# A fitted model's guesses for materials that may not exist

Calculations on amorphous Si62Zn22Ta16 oxide with ML-r2SCAN+rVV10 (remark: a learned potential made the glass) yield a ρ of 3.72 g/cc.

With ML-r2SCAN meta-GGA, we obtain for bismuth in rhodium at 900 K a ΔG_seg at grain boundaries of -0.91 eV.

Calculations on a cubic TaN(100) contact to Lu2WO6(100), fit 2 with ML-r2SCAN+rVV10 with HSE06 band edges (remark: this method failed a lab check) yield a Schottky barrier to the conduction band of 0.52 eV.

Calculations on the CaNi2Rh3 (21-30) surface (space group P6/mmm, #191) with ML-r2SCAN meta-GGA yield a work function φ of 3.84 eV.

With ML-r2SCAN meta-GGA, we obtain for the La2PtZnIn (11-2) surface (space group P21/m, #11) a surface energy γ of 0.86 J m-2.

Calculations on Si(110) covered by LaZn5 with ML-r2SCAN with HSE06 band edges (remark: this method failed a lab check) yield a Schottky barrier to the conduction band of 0.47 eV.

Calculations on TmGaIn5 (space group P4/mmm) with ML-r2SCAN meta-GGA (remark: 4f levels left out) yield an estimated band gap of 0.00 eV.

With ML-r2SCAN meta-GGA, we obtain for Sr2Zn2NiIrRh (space group C2/m, #12) an E_f of -0.33 eV per atom.

With ML-r2SCAN+rVV10, we obtain for Rh(111) on top of wurtzite-type AlN(11−20) (remark: this method failed a lab check) a work of interfacial separation per unit area of 2.44 J m-2.

With ML-r2SCAN+rVV10, we obtain for La6Ni6BiAs2S19 (space group I-4m2, #119) an estimated band gap of 0.00 eV.

With ML-DFT-LDA, we obtain for ordered SrSn0.5Si0.5O3 (space group P4/mmm, #123) an E_f of -2.80 eV per atom.

Calculations on the Ca3La2PuN6 (510) surface (space group C2/m, #12) with ML-r2SCAN meta-GGA yield a VBM depth below vacuum of 2.88 eV.